# Values estimated by a neural network for known or invented materials

Formula & Space group & System & Method & Remark & Result \\
\hline
orthorhombic Re₇AsAu₁₆ & #51 & (0 0 1)-oriented surface & ML-r2SCAN & - & C adsorption energy (r2SCAN) 3.93 eV \\
rhombohedral SrBa₂SeO₆ & #148 & vacant oxygen site (Va_O), in the growth that favours it most & ML-r2SCAN with HSE06 band edges & further charges may be stable & formation energy with the Fermi level at midgap 1.36 eV \\